Estimates only: a machine-learned model predicted what each named method would give, and no value below is a calculation or measurement. Some random noise has been added.

Modelling the Fe3Si (D03)/SiGe(110) heterointerface hosting an extra N atom between lattice sites (remark: an idealized interface) with surrogate DFT-r2SCAN, one finds that the segregation energy (minimum dopant energy over interface sites minus its energy within the semiconductor) is about -1.78 eV.
The interface segregation energy for the Mo3Ge (A15)/SiGe(110) heterointerface hosting an interstitial F atom (remark: an idealized interface), according to surrogate DFT-r2SCAN, is about -0.58 eV.
In the surrogate DFT-HSE06 description of the Te$_{P}$–C$_{In}$ complex in zinc blende InP (F$\bar{4}$3m), the E$_{bind}$ (neutral pair from neutral constituents, energy released on pairing) is 1.22 eV.
With surrogate DFT-r2SCAN, the interfacial dopant segregation energy for Hf on Si(110) with Te at a site normally held by Si at the interface (remark: an idealized interface) is about -2.6 eV.
The surrogate DFT-r2SCAN number for the dopant segregation energy (best interface site relative to the semiconductor interior, negative if the interface is preferred) of substitutional Sb at an interface site in the LuSi/SiGe(001) stack (remark: an idealized interface) is about -0.09 eV.
Question: For the V(110)-on-TeO2(101) interface carrying O at 0.14 monolayer coverage (remark: this method failed a lab check: a work of adhesion's change between two substrates), what is the work of separation (relaxed separated slabs minus the joined interface, per unit area, with the impurity on its preferred side) in surrogate r2SCAN+rVV10? Answer: 4.23 J m⁻².
In the surrogate DFT-HSE06 description of interstitial H next to interstitial S in diamond-cubic Ge (Fd-3m), the binding energy (positive if they attract) (between neutral defects) is about 0.4 eV.
For a system consisting of a ruthenium–phosphorus defect pair (Ruᵢ–P_O) in zircon-type ZrSiO₄, the surrogate DFT-HSE06 E_bind (positive = bound) for neutral pair from neutral constituents is about 4.6 eV.
Applied to the gold–hafnium complex (Auᵢ–Hfᵢ) in Si, surrogate DFT-HSE06 gives the binding energy (neutral defects, energy released on pairing) as 1.4 eV.
Within surrogate DFT-HSE06, the stepwise interstitial binding energy for an extra vanadium atom between lattice sites bound to a monovacancy with three Zn substituted in its first shell in diamond-cubic germanium (remark: all defects neutral) comes to 2.51 eV.
As for a complex of Zn occupying one W site and the Ca-on-W substitution at nearest-neighbour separation in monolayer WSe2, the binding energy (neutral pair relative to its separate neutral parts, positive if bound) with surrogate DFT-HSE06 comes out at 0.90 eV.
